Estimates from a network trained on simulations for materials that may not exist (not calculations):

formula & symmetry & theory & maximum thickness-shear electromechanical coupling coefficient k² [%] \\
\hline
BiH$_2$KO$_6$P$_2$ & P6$_3$mc, hexagonal & ML-r2SCAN+U and HSE06 & 7 \\
B$_2$CaF$_2$O$_3$ & P31m, trigonal & ML-DFT (r2SCAN) & 6 \\
ZnB4O8 & Cm & ML-r2SCAN+U and HSE06 & 6 \\
Ag$_2$OSnTe$_2$ & Cmc2$_1$, orthorhombic & ML-r2SCAN+rVV10 and r2SCAN & 3 \\
CoMgS$_2$ & Pmc2$_1$, orthorhombic & ML-DFT (r2SCAN) & 3 \\
Ba$_5$H$_{11}$In$_3$Sn$_3$Zn$_2$ & Pm, monoclinic & ML-DFT (r2SCAN) & 1 \\
CeMnBPO7 & Cm & ML-r2SCAN+U and HSE06 & 7 \\
K2Ge2O3 & I213 & ML-DFT (r2SCAN) & 0 \\
AsNa$_3$Se$_3$ & P2$_1$3, cubic & ML-DFT (r2SCAN) & 0 \\
Ba$_2$C$_3$O$_9$Rb$_2$ & I2$_1$3, cubic & ML-DFT (r2SCAN) & 0 \\
Bi6Mo7PdSe22S3 & P21 & ML-DFT (r2SCAN) & 0 \\
MgSe$_2$Zn & P3m1, trigonal & ML-DFT (r2SCAN) & 2 \\
Ta2OF8 & P1 & ML-r2SCAN+U+rVV10 and HSE06 & 4 \\
Nb$_2$O$_5$ & C222$_1$, orthorhombic & ML-DFT (r2SCAN) & 3 \\
Se$_2$Te$_2$VW & P$\bar{6}$m2, hexagonal & ML-r2SCAN+U+rVV10 and HSE06 & 0 \\
BeMnS$_2$ & I$\bar{4}$2d, tetragonal & ML-DFT (r2SCAN) & 0 \\
H$_2$Li$_3$Na$_3$O$_{14}$P$_4$ & C222$_1$, orthorhombic & ML-DFT (r2SCAN) & 1 \\
BaOTeZn & P6$_3$mc, hexagonal & ML-DFT (r2SCAN) & 3 \\
Na$_3$S$_4$Ta & P$\bar{4}$2$_1$c, tetragonal & ML-DFT (r2SCAN) & 4 \\
CaSi6N8 & Imm2 & ML-DFT (r2SCAN) & 8 \\
CdCuS$_3$Si & Cm, monoclinic & ML-DFT (r2SCAN) & 3 \\
Ca$_4$O$_8$Tl & Pm, monoclinic & ML-r2SCAN+U and HSE06 & 1 \\
Au$_2$CdGeS$_3$Se & Cm, monoclinic & ML-DFT (r2SCAN) & 3 \\
Ag$_3$IO & R3, rhombohedral & ML-DFT (r2SCAN) & 2 \\